Machine-learning estimates, not calculations

Calculations on ScPtSb(110) (F$\bar{4}$3m)/KNdTe$_{2}$(10$\bar{1}$4) (R$\bar{3}$m) with ML-predicted r2SCAN+rVV10 yield an ideal work of separation of 0.84 J/m2.
Calculations on CuAu(101) on IrO$_{2}$(110) with ML-predicted r2SCAN+rVV10 (remark: this method has passed no lab check, and failed one on pairs that react) yield an ideal work of separation of 1.93 J/m2.
With ML-predicted r2SCAN+rVV10, we obtain for Al(111) on B-ended MgB2(0001) (aluminium diboride structure) (remark: this method has passed no lab check, and failed one on pairs that react) an ideal work of separation of 3.74 J/m2.
With ML-predicted r2SCAN+rVV10, we obtain for Pd$_{3}$Sn(110) (Pm$\bar{3}$m)/WC(10$\bar{1}$0) (P$\bar{6}$m2) an ideal work of separation of 3.62 J/m2.
With ML-predicted r2SCAN+rVV10, we obtain for Pt(100) (Fm$\bar{3}$m)/MoB$_{2}$(10$\bar{1}$4) (R$\bar{3}$m) an ideal work of separation of 4.48 J/m2.
With ML-predicted r2SCAN+rVV10, we obtain for Fm-3m Au(110) on P-6m2 WC(10-10) an ideal work of separation of 2.55 J/m2.
With ML-predicted r2SCAN+rVV10, we obtain for Pnnm Zr2Se(010) on P63/mmc Sc2O2S(0001) (remark: this method failed a lab check: work of separation) an ideal work of separation of 1.48 J/m2.
With ML-predicted r2SCAN+rVV10, we obtain for Mg(0001) on SnO2-ended BaSnO3(001) (cubic perovskite structure) (remark: this method failed a lab check: a work of adhesion's change between two substrates) an ideal work of separation of 2.02 J/m2.
Calculations on LiTl(111) (Pm$\bar{3}$m)/NiF$_{2}$(101) (P4$_{2}$/mnm) with ML-predicted r2SCAN+rVV10 (remark: this method failed a lab check: work of separation) yield an ideal work of separation of 0.97 J/m2.
Calculations on TaN(100) (Fm$\bar{3}$m)/CsN$_{3}$(112) (I4/mcm) with ML-predicted r2SCAN+rVV10 (remark: this method failed a lab check: work of separation) yield an ideal work of separation of 0.95 J/m2.
With ML-predicted r2SCAN+rVV10, we obtain for NiSi(001) (Pnma)/TaB$_{2}$(10$\bar{1}$1) (P6/mmm) an ideal work of separation of 2.56 J/m2.
Calculations on Pm-3m LuMg(110) on I4/mcm Ba3SiO5(112) with ML-predicted r2SCAN+rVV10 (remark: this method failed a lab check: work of separation) yield an ideal work of separation of 0.68 J/m2.
With ML-predicted r2SCAN+rVV10, we obtain for Ir(111) (Fm$\bar{3}$m)/RuGa$_{2}$(111) (Fddd) (remark: this method failed a lab check: work of separation) an ideal work of separation of 3.67 J/m2.
With ML-predicted r2SCAN+rVV10, we obtain for TaN(11$\bar{2}$0) (P$\bar{6}$2m)/InAs(110) (F$\bar{4}$3m) (remark: this method failed a lab check: work of separation) an ideal work of separation of 0.73 J/m2.
With ML-predicted r2SCAN+rVV10, we obtain for BiGaO$_{3}$(100) (Pcca)/GeAsSe(001) (Pnna) an ideal work of separation of 0.39 J/m2.
With ML-predicted r2SCAN+rVV10, we obtain for ThTe(110) (Pm$\bar{3}$m)/Sr$_{2}$B$_{2}$O$_{5}$(001) (P2$_{1}$/c) (remark: this method failed a lab check: work of separation) an ideal work of separation of 1.33 J/m2.
With ML-predicted r2SCAN+rVV10, we obtain for YGe(010) (Cmcm)/CoPt(101) (P4/mmm) an ideal work of separation of 3.21 J/m2.
Calculations on Sr$_{3}$Sn$_{2}$O$_{7}$(100) (Cmcm)/CaNb$_{2}$O$_{4}$(100) (Pbcm) with ML-predicted r2SCAN+rVV10 yield an ideal work of separation of 1.04 J/m2.
With ML-predicted r2SCAN+rVV10, we obtain for Ir$_{2}$Si(001) (Pnma)/FeSn(20$\bar{2}$1) (P6/mmm) an ideal work of separation of 2.7 J/m2.
Calculations on TiAl$_{3}$(001) (I4/mmm)/MnPt(001) (P4/mmm) with ML-predicted r2SCAN+rVV10 yield an ideal work of separation of 4.64 J/m2.
Calculations on ErMg(100) (Pm$\bar{3}$m)/NiAl(110) (Pm$\bar{3}$m) with ML-predicted r2SCAN+rVV10 yield an ideal work of separation of 2.79 J/m2.
Calculations on Pt$_{2}$B(0001) (P6$_{3}$/mmc)/YSi(010) (Cmcm) with ML-predicted r2SCAN+rVV10 yield an ideal work of separation of 3.23 J/m2.
With ML-predicted r2SCAN+rVV10, we obtain for Tl(0001) on Nb$_{2}$O$_{5}$(100) (remark: this method failed a lab check: a work of adhesion's change between two substrates) an ideal work of separation of 0.55 J/m2.
With ML-predicted r2SCAN+rVV10, we obtain for Ag(111) on Bi$_{2}$O$_{3}$($\bar{1}$01) (remark: this method failed a lab check: a work of adhesion's change between two substrates) an ideal work of separation of 0.76 J/m2.